CaPd intermetallic has an ML-estimated elastic stiffness c_44 of approximately 28.5 GPa.

The room-temperature ML-estimated a-axis lattice constant of KRb₁.₈₈Na₀.₁₂RhF₆ (Fm3̄m) is 9.33 Å.

Working with Mn3Cr2Ge3P4O22? Remember its ML-estimated elastic constant C11 is 190 GPa.

Regarding the strontium lanthanum copper oxide SrLaCuO₃ [Pnma], its ML-estimated smallest direct gap is 3.31 eV.